Estimates from a network trained on simulations for materials that may not exist (not first-principles results).

According to ML-r2SCAN+rVV10 with HSE06 band edges, monolayer GeS on Mo(111) (remark: this method failed a lab check) has an n-type Schottky barrier height of 1.08 eV.
According to ML-DFT (r2SCAN), BiNi₂HfYSb (P-4m2, #115) has a bulk modulus B of 109 GPa.